Machine-learning estimates for possibly hypothetical materials

With ML-r2SCAN, we obtain for a dilute Ba solute in Hf (P6/mmm) a solution energy E$_{sol}$ (elemental solute reference) of 3.1 eV. Calculations on TiN(001) on LaB6(111) (calcium hexaboride structure) with ML-r2SCAN+rVV10 (remark: this method failed a lab check) yield an ideal work of separation of 1.2 J/m^2. Calculations on Cd (10$\bar{1}$0)/monolayer BiOI with ML-r2SCAN+rVV10 with HSE06 band edges (remark: this method failed a lab check) yield a Schottky barrier to the conduction band of -0.4 eV. Calculations on I41md TaAs(001) on I4/mmm Na2HgO2(001) with ML-r2SCAN+rVV10 (remark: this method failed a lab check) yield an ideal work of separation of 3.6 J/m^2. Calculations on Al$_{0.125}$Ga$_{0.875}$P$_{0.375}$Sb$_{0.625}$/In$_{0.5}$Al$_{0.1875}$Ga$_{0.3125}$P (substrate: AlAs$_{0.9375}$P$_{0.0625}$(001)) with ML-HSE06 + SOC (remark: this method failed a lab check) yield a conduction band discontinuity ΔE$_{c}$ (positive if higher in In$_{0.5}$Al$_{0.1875}$Ga$_{0.3125}$P) of 0.0 eV. Calculations on a Mo$_{2}$C contact on BeTe (001) with ML-r2SCAN yield an interface energy of 1.9 J/m^2. Calculations on the point defect $\mathrm{Cl_{O}}$ in AgCu$_{3}$O$_{2}$ (R$\bar{3}$m, No. 166) (under the most favorable growth conditions for the defect) with ML-r2SCAN with HSE06 band edges (remark: further charges may be stable) yield an E$_{form}$ (E$_{F}$ at midgap) of 1.7 eV. Calculations on La$_{3}$Al$_{2}$Si$_{2}$ (Immm, No. 71) with ML-PBEsol + SOC yield an electron-phonon resistivity at 300 K of 70 μΩ·cm. With ML-r2SCAN with HSE06 band edges, we obtain for N vacancy in Hf2N2O (Immm) (remark: further charges may be stable) a (+/0) thermodynamic transition level above the valence band edge of 3.1 eV. Calculations on the (1 1 0) face of Ba$_{2}$FeSbO$_{6}$ (Fm$\bar{3}$m, No. 225) (from the bulk band edges) with ML-r2SCAN+U yield an E$_{vac}$ − E$_{VBM}$ of 6.5 eV. With ML-r2SCANh, we obtain for Ba$_{2}$CaB$_{2}$S$_{6}$ (C2/m, No. 12) a formation energy per atom of -1.6 eV atom⁻¹. With ML-r2SCAN, we obtain for Zr$_{2}$NiAu$_{3}$Al$_{2}$ (P3m1, No. 156) a shear modulus μ of 63 GPa.